Machine-learning estimates, not calculations

* CuAl2-type Ta<sub>2</sub>Si(101)–Zr(0001) interface: ML-r2SCAN+rVV10 (remark: this method has passed no lab check, and failed one on pairs that react) work of separation 4.1 J/m²